| Formula | Symmetry | Case | Functional | Remark | E_vac − E_VBM [eV] |
|---|---|---|---|---|---|
| orthorhombic copper tin fluoride CuSnF4 | Cmc21 | (041) surface plane | ML-r²SCAN+U | - | 6.89 |
| monoclinic barium tin tungsten oxide BaSnW2O6 | C2/m | (11-1) surface plane | ML-DFT-r2SCAN | - | 4.13 |
| monoclinic cesium dysprosium yttrium chloride Cs5Dy4Y3Cl26 | C2/c | (110) surface plane | ML-r²SCAN+rVV10 | 4f levels left out | 7.22 |
| tetragonal silver indium aluminum selenide AgIn4AlSe8 | P-42m | (201) surface plane | ML-r²SCAN+rVV10 | - | 5.86 |
| triclinic Be3 O5 Si1 | P-1 | (111) surface plane | ML-DFT-r2SCAN | - | 7.27 |
| monoclinic Ca1 In12 O23 S1 | P21/c | (001) surface plane | ML-DFT-r2SCAN | - | 6.41 |
| orthorhombic strontium palladium oxide Sr2PdO3 | Immm | (310) surface plane | ML-DFT-r2SCAN | - | 3.46 |
| tetragonal MgGeAs2 (magnesium germanium arsenide) | P41212 | (110) surface plane | ML-DFT-r2SCAN | - | 5.22 |
| monoclinic Mg3 O27 S6 Sb2 U1 | P21/m | (010) surface plane | ML-DFT-r2SCAN | - | 7.02 |
| pyrochlore Tm2Pt2O7 | - | (110) surface plane | ML-DFT-r2SCAN | 4f levels left out | 4.78 |
| rhombohedral lithium gadolinium sulfide LiGdS2 | R-3m | (10-11) surface plane | ML-r²SCAN+rVV10 | - | 5.53 |
| orthorhombic potassium zirconium sulfide K2Zr2S5 | Cmcm | (001) surface plane | ML-r²SCAN+rVV10 | - | 5.21 |
| orthorhombic Ba1 K1 Mg1 O1 Sb1 | Pmmm | (001) surface plane | ML-r²SCAN+rVV10 | - | 2.01 |
| orthorhombic Y2S3 (yttrium sesquisulfide) | Immm | (011) surface plane | ML-r²SCAN+rVV10 | - | 6.38 |
| triclinic bismuth strontium oxide Bi4SrO8 | P-1 | (10-1) surface plane | ML-DFT-r2SCAN | - | 4.46 |
| tetragonal silver cadmium aluminum oxide AgCd2AlO4 | I-42m | (101) surface plane | ML-DFT-r2SCAN | - | 5.79 |
| orthorhombic H5 In2 O10 Tl3 | Pnma | (010) surface plane | ML-r²SCAN+rVV10 | - | 6.46 |
| trigonal silver magnesium rhodium chloride AgMgRhCl6 | P-31c | (10-12) surface plane | ML-DFT-r2SCAN | - | 6.64 |
| ZnSrGaPN4 | Pc | (010) surface | ML-DFT-r2SCAN | - | 3.89 |
| tetragonal Ag1 Al1 Ca3 S3 Te2 | P4mm | (103) surface plane | ML-r²SCAN+rVV10 | - | 4.62 |
| monoclinic Cs3 Po2 Se2 | C2/m | (100) surface plane | ML-DFT-r2SCAN | - | 3.10 |
| monoclinic magnesium beryllium telluride MgBeTe3 | C2/m | (31-1) surface plane | ML-r²SCAN+rVV10 | - | 5.21 |
| Sr2Y3AlPo8 | P21 | (10-2) surface | ML-r²SCAN+rVV10 | - | 4.84 |
| tetragonal gallium selenide Ga2Se5 | I4/m | (110) surface plane | ML-r²SCAN+rVV10 | - | 5.76 |